Rough figures, taken from calculations and perturbed at random.

Method: approximate r2SCAN with HSE06 band edges; property: n-SBH; structure: NiSb2 on SiGe(001) (remark: this method failed its lab check); value: about 0.48 eV.
As for the Ga–vacancy complex (Ga_Al–V_Al) in aluminium nitride (remark: Ga_Al–v_Al can rearrange into a lower defect), the E(-2/-3) - E_VBM with approximate r2SCAN comes out at about 2.25 eV.
Note that the approximate PBE0 E(+2/+1) - E_VBM for the vacancy–H complex (V_N–H_i) in zinc-blende boron nitride (remark: the atom fills the vacancy; v_N–H_i can rearrange into a lower defect) is 3.27 eV.
According to approximate r2SCAN, the shift in band alignment of In0.25Ga0.75As with respect to GaAs for the hydrogen interstitial at the interface between In0.25Ga0.75As and the GaAs(001) substrate (1.56×10¹⁴ cm⁻²) equals -0.03 eV.
For HfGe on ZnO(0001) (remark: this method failed its lab check), the p-SBH at the approximate r2SCAN with HSE06 band edges level of theory is 3.9 eV.
In this work, the complex binding energy (energy cost of separating the pair) for (Si_Hf–Si_Hf)^{+2} from Si_Hf^{+1} + Si_Hf^{+1} for the Si–Si complex (Si_Hf–Si_Hf) in hafnon (hafnium(IV) silicate) at the approximate r2SCAN level is 1.5 eV.
In approximate r2SCAN, the E_seg (relative to bulk Si0.25Ge0.75) associated with Tl_Ge or Tl_Si at the Ge/Si0.25Ge0.75(001) heterointerface (1.59×10¹⁴ cm⁻²) (remark: the alloy is an ordered stand-in) is about -0.09 eV.
With exchange and correlation described by approximate r2SCAN+rVV10 with HSE06 band edges, the VBO (Ba3Nb2O8 relative to AlN) for a rhombohedral Ba3Nb2O8(0001)/hexagonal AlN(10-10) stack is -3.8 eV.
For vanadium migration by the interstitial mechanism in ZrO2 (P21/c, monoclinic, charge +5), the migration barrier height along [1 0 1] expected from approximate r2SCAN is 2.5 eV.
Our approximate HSE06 estimate of the migration barrier in the (0 0 1) plane for diffusion of Y-site In via Y vacancies in rhombohedral yttrium oxide fluoride (q=-3) is 3.00 eV.
Q: What is the approximate HSE06 E_seg (relative to bulk GaN) for interfacial Sc occupying Al or Ga lattice sites in the AlN/GaN(0001) heterostructure (2.85×10¹⁴ cm⁻²)? A: about 0.0 eV.
At the approximate r2SCAN level, the impurity energy at the interface relative to the Ge interior for substitutional Pb on Ge or Si sites at the Ge/Si(110) interface (1.59×10¹⁴ cm⁻²) is about -0.01 eV.
What does approximate r2SCAN+rVV10 with HSE06 band edges give for the CBO (MoTe2 relative to Na3P) of P63/mmc MoTe2(0001) on P63/mmc Na3P(0001)? -0.81 eV.
For the GaP/Si(001) heterojunction with S replacing an interfacial Si atom (1.69×10¹⁴ cm⁻²), we find the approximate HSE06 impurity energy at the interface relative to the Si interior to be about -0.36 eV.
Entry for Se on S's site next to Ti on Mo's site in 2H-MoS2 (P63/mmc): approximate r2SCAN E(-1/-2) - E_VBM = -0.13 eV.
The approximate r2SCAN value of the E_seg (relative to bulk Si0.75Ge0.25) for Si0.75Ge0.25 on (110) Si with Pb substitution for either Ge or Si at the interface (0.6×10¹⁴ cm⁻²) (remark: the alloy is an ordered stand-in) is -0.07 eV.
Using approximate HSE06, we find that the complex binding energy (energy cost of separating the pair) for neutral pair from neutral constituents for the F–N complex (F_O–N_O) in monoclinic gallium sesquioxide is about 2.38 eV.
